Read every value below as a machine-learned estimate of what the stated method would give, not as a calculation or measurement. Some random noise has been added.

Result for a single Fe interstitial at the interface of PtGa2 (fluorite type) on Ge(111) (remark: an idealized interface), estimated r2SCAN level, dopant segregation energy (positive if the dopant prefers the semiconductor interior to every interface site): -2.20 eV.
The predicted best-site segregation energy (interface minus semiconductor interior) for one Pd atom in an interstitial position sitting between the amorphous Zr0.9Al0.1O1.95 film and the Si(001) surface (remark: an idealized interface; a learned potential made the glass), using estimated r2SCAN, is -0.6 eV.
[estimated r2SCAN] The solute segregation energy (energy with the dopant at its preferred interface site less that with it in the semiconductor) for one B atom in an interstitial position at the buried interface of Lu (hcp)-covered SiGe(001) (remark: an idealized interface) is -3.1 eV.
Our estimated r2SCAN estimate of the interface segregation energy for interstitial Hf at the interface of SiGe(001) with an overlayer of Yb3Si5 (remark: an idealized interface) is -1.8 eV.
For the segregation energy (minimum dopant energy over interface sites minus its energy within the semiconductor) for interstitial B at the junction of Pt3In and Si(110) (remark: an idealized interface), the estimated r2SCAN value is -2.8 eV.
The estimated r2SCAN prediction for the best-site segregation energy of an extra Pd atom between lattice sites at the interface between Mo8P5 and Si(111) (remark: an idealized interface) is -1.8 eV.
In the case of an extra Cr atom between lattice sites at the buried interface of NbSi2 (CrSi2 type)-covered SiGe(001) (remark: an idealized interface), the segregation energy (minimum dopant energy over interface sites minus its energy within the semiconductor) from estimated r2SCAN is about -3.39 eV.
For an interface between La3In (relaxed from COD 1538828) and Si(001) containing Co at an interstitial site (remark: an idealized interface), estimated r2SCAN gives the interfacial dopant segregation energy as -2.4 eV.
Question: For a single Fe interstitial where ZrGa meets Si(110) (remark: an idealized interface), what is the segregation energy (energy change on moving the dopant from inside the semiconductor to its most stable interface site) in estimated r2SCAN? Answer: -2.26 eV.
Estimated r2SCAN predicts the minimum segregation energy (interface minus semiconductor interior, at the most favourable site) for VGe2 on SiGe(001) with S substituting for Si at the interface (remark: an idealized interface) to be about -2.2 eV.
Within the estimated r2SCAN approximation, the interface segregation energy (lowest-energy interface site minus semiconductor bulk site) for the GdSi2 (ThSi2 type)/Si(110) interface with the N_Si substitutional defect (remark: an idealized interface) takes the value -3.83 eV.
With exchange and correlation described by estimated r2SCAN, the segregation energy (energy change on moving the dopant from inside the semiconductor to its most stable interface site) for substitutional In on the Si site at the interface of Au2Ga on Si(110) (remark: an idealized interface) is about -1.0 eV.
For Mg (hcp) on Si(111) with Se on a host lattice site at the interface (remark: an idealized interface), we find the estimated r2SCAN segregation energy (dopant energy at the best interface site minus that inside the semiconductor) to be -3.3 eV.
The estimated r2SCAN prediction for the solute segregation energy (energy with the dopant at its preferred interface site less that with it in the semiconductor) of the Ru_i defect at the boundary between SiGe(001) and a film of VSi2 (remark: an idealized interface) is -2.76 eV.
Question: For Be on a host lattice site at the interface between Mo2C and SiGe(001) (remark: an idealized interface), what is the segregation energy per dopant atom in estimated r2SCAN? Answer: about -1.4 eV.
Checked the estimated r2SCAN energy of segregation (dopant at the optimal interface site minus dopant in the semiconductor) for Ga at a site normally held by Si in the interfacial region of amorphous In0.8Nb0.2O1.7/Si(001) (remark: an idealized interface; a learned potential made the glass) and got 0.30 eV.
For a system consisting of the Zn interstitial at the PtSn2/Si(001) interface (remark: an idealized interface), the estimated r2SCAN solute segregation energy (energy with the dopant at its preferred interface site less that with it in the semiconductor) is -2.58 eV.
